Approximate values: calculated results with some random noise added.

Turning to the fluorine interstitial at the interface between AlAs and the GaAs(001) substrate (0.78·10¹⁴ at./cm²), the approximate r2SCAN interfacial segregation energy relative to bulk GaAs amounts to about -0.84 eV.
The interfacial segregation energy (Si bulk reference) that approximate r2SCAN assigns to Br_i at the Si/Si₀.₇₅Ge₀.₂₅(001) heterointerface (0.83·10¹⁴ at./cm²) (remark: the alloy is an ordered stand-in) is about -0.2 eV.
According to approximate r²SCAN (VASP, relaxed), the energy change on segregation from the bulk for sample 4 of Si₀.₅Ge₀.₅ contacted by amorphous Ti₀.₃₃(Si,Ge)0.67 with the Si atom at site 2 of plane 3 (adjacent to 1 Ge and 3 Si) replaced by Sn equals about -0.11 eV.
For reference, the approximate r²SCAN+rVV10 with HSE06 band edges valence band offset Ev(film) − Ev(substrate) for the BP(110) [F-43m]/CaMg₂Bi₂(0001) [P-3m1] heterointerface is -1.4 eV.
In the approximate HSE06 + SOC description of the boron dopant replacing silicon at site 1 of atomic plane 2 (coordinated by 4 Si) at the interface between silicon and amorphous Ni₀.₅₀Si₀.₅₀, sample 1, the change in electron barrier height (ΔΦB,n) is about 0.3 eV.
With exchange and correlation described by approximate r²SCAN (VASP, relaxed, spin orbit: False), the energy change on segregation from the bulk for the antimony dopant on germanium site 4 (surrounded by 6 Ti) in the film of an a-Ti₀.₅₀(Si,Ge)0.50-on-Si₀.₅Ge₀.₅ contact (sample 21) is -1.63 eV.
According to approximate r2SCAN, the grain boundary segregation free energy for molybdenum in cobalt at 400 K equals about -0.50 eV.
For a system consisting of the Al–vacancy pair moving on the Zn sublattice in zinc selenide (charge state -1), the approximate r2SCAN Em (3D) is 1.38 eV.
[approximate r2SCAN] The highest transition state energy for dopant hopping for S migration by the vacancy mechanism in C (Fd-3m, diamond-cubic, on C's site, paired with a vacancy of C, charge 0) (remark: The program warned of excitonic_instability at the lowest form or on the highest hop, so an electronic state may not be the lowest) is 7.89 eV.
Approximate r2SCAN E_seg at the most stable site for calcium in tungsten at 700 K: about -2.06 eV.
The value we adopt for the approximate HSE06 interfacial segregation energy relative to bulk Si₀.₅Ge₀.₅ of C substituting for Ge or Si at the Si₀.₅Ge₀.₅/Si(001) heterointerface (1.69·10¹⁴ at./cm²) (remark: the alloy is an ordered stand-in) is -0.16 eV.
We report the approximate HSE06 binding energy of the complex for Cl(Te)¹⁺ + V(Cd)²⁻ → (Cl(Te)–V(Cd))¹⁻ (positive means attraction) for a vacancy on the Cd sublattice next to Cl substituting for Te in cadmium telluride as 0.8 eV.
In this work, the Em (3D) for Wᵢ migration in indium phosphide (charge state +1, unpaired electrons: 1) (remark: The search reached its limit of time before it had tried every likely hop, so a lower path is likelier than usual; If the spin changes on the way, to 3 unpaired electrons, the barrier in r2SCAN could be as low as 0.95 eV; If the spin changes on the way, to 3 unpaired electrons, the barrier in HSE06 could be as low as 0.78 eV) at the approximate r2SCAN level is about 1.78 eV.
When the F interstitial next to Sn substituting for Hf in m-hafnium oxide (remark: Sn_Hf–F_i(+1) can rearrange into a lower defect; Sn_Hf–F_i(+1) is lower with its parts further apart; Sn_Hf–F_i can rearrange into a lower defect) is treated with approximate HSE06, the (1+/0) donor level below the conduction band is about 4.71 eV.
Entry for rhodium in iridium at 800 K: approximate r2SCAN grain boundary segregation free energy = -0.21 eV.
For the valence band offset Ev(film) − Ev(substrate) for the LaAlO₃(110) [Pm-3m]/RbHgF₃(110) [Pm-3m] heterointerface, the approximate r²SCAN+rVV10 with HSE06 band edges value is 0.56 eV.
